Values estimated by a neural network for materials that may not exist (not first-principles results)

| Crystal | Functional | Remark | Rigid work of separation [J m⁻²] |
|---|---|---|---|
| Ga3Ru on amorphous ZrO2 | ML-DFT (r2SCAN) | a learned potential made the glass | 0.9 |